These calculated values have been blurred a little, so none is exact

Within approximate hybrid DFT (HSE06), the gold–aluminum complex (Au_Si–Al_Si) in Si (elemental silicon) is found to have a trap level Et − Ev (+/0) of 0.13 eV.

Within approximate hybrid DFT (HSE06), the vacancy–tantalum complex (v_O–Ta_Zr) in monoclinic zirconium(IV) oxide (P2_1/c) is found to have a complex binding energy (positive if bound) for Fermi level at the host's own trapped hole's level of 0.02 eV.